Estimates from a network trained on simulations for possibly hypothetical materials

RuSiAsP (Pmc21), (210) facet / ML-r2SCAN / surface energy: 1.28 J/m²
Rb2AuO2 (I4/mmm), (100) surface, from the bulk band edges / ML-r2SCAN / ionization energy: 3.21 eV
Ba4Sr4Cu8Se9S3 (Cc), at 300 K / ML-r2SCAN / isotopically pure lattice thermal conductivity: 0.67 W/(m K)
TaCo2Ga/3C-SiC(001) / ML-r2SCAN / interface energy: 2.27 J/m²